Surrogate-model predictions for materials that may not exist (not simulated directly)

With ML-r2SCAN, quasi-harmonic to first order, we obtain for AgCuScAcS₄ [Amm2, #38] a mean linear thermal expansion at 300 K by r2SCAN of 13.6 10⁻⁶/K.
Calculations on F-terminated diamond(110) contacted by Pt₃Pb with ML-r2SCAN yield an interface energy of -4.01 J/m².